Machine-learning estimates, not calculations

Calculations on fcc Ni(110) on a tetragonal Ga$_{2}$AsP(100) [zincblende (110)] substrate with estimated r2SCAN+rVV10 (remark: this method failed a lab check: work of separation) yield a work of separation of 2.92 J/m². Calculations on α2-Ti$_{3}$Al(10-10) on a fcc Ag(111) substrate with estimated r2SCAN+rVV10 yield a work of separation of 2.66 J/m². Calculations on zinc-blende BeTe(100) on a tetragonal BaWO$_{4}$(001) substrate with estimated r2SCAN+rVV10 yield a work of separation of 1.17 J/m². Calculations on tetragonal TiGa$_{3}$(112) on a tetragonal HfO$_{2}$(100) substrate with estimated r2SCAN+rVV10 (remark: this method failed a lab check: work of separation) yield a work of separation of 1.39 J/m².